compound, space group, theory, remark, result
Ta86Mo1B13 glass (at.%), -, ML-r2SCAN, a learned potential made the glass, mass density 15.48 g/cm3
Rb5TaO4Cl2, P-1, ML-r2SCAN, -, effective mass of electrons 0.53 m_0
V16Ge7As2Se23(010) surface, P1, ML-r2SCAN, -, γ_surf 0.50 J/m2
AsNbO4, I41md, ML-r2SCAN, -, E_f -2.07 eV atom⁻¹
C9H9Br2CuN2, C2/m, ML-r2SCAN+rVV10, -, B_0 16.0 GPa
amorphous Si0.95Sr0.05O1.347N0.402, -, ML-r2SCAN with HSE06's shift, a learned potential made the glass; this method failed a lab check, predicted Tauc band gap 5.64 eV
AgHgAlTe3, Cc, ML-HSE06+D3, -, predicted electronic band gap 1.26 eV
AlV4Ga4Ni3, P3, ML-r2SCAN, -, shear modulus 81 GPa
Rb6Ta3Pt3Mn4As10, P-4m2, ML-r2SCAN+rVV10, -, predicted electronic band gap 0.00 eV
FeCoGe2(01-15) surface, R-3m, ML-r2SCAN, -, γ_surf 1.28 J/m2
NiNb3Se6, P6322, ML-r2SCAN, -, shear modulus 52 GPa
Er3BP2O8, Cm, ML-r2SCAN+U, -, shear modulus 67 GPa